Within ML-r2SCAN+rVV10 with HSE06 band edges, a NiTe2 contact to monolayer PtTe2 (remark: this method failed a lab check) is found to have an electron barrier of 0.63 eV.
Pm-3n V3Si(100) on Fd-3m La2Hf2O7(110) was studied in ML-r2SCAN+rVV10 with HSE06 band edges (remark: this method failed a lab check), where its electron barrier equals 1.79 eV.
The (010) face of Mg1 Sr2 Zn3 in Imm2, orthorhombic was studied in ML-r2SCAN, where its surface energy equals 0.61 J/m2.
SmFe6In6 in Immm was studied in ML-r2SCAN, where its shear modulus equals 54 GPa.
Within ML-r2SCAN+U, Al1 Co1 O6 Y2 in P21/c, monoclinic is found to have a mean electron effective mass of 2.12 m_e.
Within ML-r2SCAN+rVV10, As2 Sb1 Y4 in Cmcm, orthorhombic is found to have an estimated band gap of 0.00 eV.
Within ML-r2SCAN, Cl2 Na5 P1 S4 in Amm2, orthorhombic is found to have a static dielectric constant of 7.3.
A dilute Si solute in Sb in R-3m was studied in ML-r2SCAN+rVV10, where its heat of solution from its element equals 0.69 eV.
Ca2 N1 Na4 in Cmmm, orthorhombic was studied in ML-r2SCAN+rVV10, where its bulk modulus equals 14.4 GPa.
A nitrogen atom occupying an oxygen lattice site (N_O) in Lu2 O5 Zr1 in Cmcm, orthorhombic was studied in ML-HSE06 (remark: further charges may be stable), where its transition level above valence band (0/-1) equals 1.99 eV.
Within ML-r2SCAN, the (0001) face of Cl2 La1 N3 Si2 in R32, rhombohedral is found to have an ionization energy of 7.04 eV.
Within ML-HSE06, Cs1 Sc8 Te16 V3 Zr18 in P3, trigonal is found to have an estimated band gap of 0.00 eV.
Within ML-HSEsol, Lu2 O12 Si3 Sr3 in Ia-3d, cubic is found to have an estimated band gap of 5.76 eV.
Cu (001)/CaF2 (111) was studied in ML-r2SCAN+rVV10 with HSE06 band edges, where its electron barrier equals 3.70 eV.
Dilute-limit Sr incorporation in Au in Fm-3m, cubic was studied in ML-r2SCAN, where its heat of solution from its element equals -1.39 eV.
Hf2 N10 Si2 Ta2 Ti1 in P1, triclinic was studied in ML-r2SCAN, where its static dielectric constant equals 35.0.
Within ML-r2SCAN, Ba1 Na2 S4 Si1 in I-42m, tetragonal is found to have an electronic permittivity of 4.03.
Within ML-r2SCAN+rVV10, BL GeBrI (remark: this method failed a lab check) is found to have a work of separation of 0.204 J/m².
Within ML-r2SCAN, Zr2VMnAs2 in Immm is found to have a formation energy of -0.89 eV/atom.
Within ML-r2SCAN, amorphous Ge55P12Se33 (remark: a learned potential made the glass) is found to have a static dielectric constant of 21.8.
The interchange of one Ga atom and one Si atom in Ga1 Na1 Si1 in P2/m, monoclinic (charge: 0) was studied in ML-r2SCAN, where its energy to exchange two nearby atoms equals 0.24 eV.
amorphous SiO2-Ta2O5-SrO (22.7 mol% Ta2O5 and 8.6 mol% SrO, balance SiO2) was studied in an ML model of a learned potential, where its density equals 4.24 g/cm³.
Bi1 O3 Tl3 in P21/m, monoclinic was studied in ML-r2SCAN, quasi-harmonic to first order, where its mean linear thermal expansion at 300 K by r2SCAN equals 21.8 10⁻⁶/K.
Within ML-r2SCAN and r2SCAN+rVV10, Al1 H12 N8 O8 Te6 in P-1, triclinic is found to have an electronic permittivity of 4.96.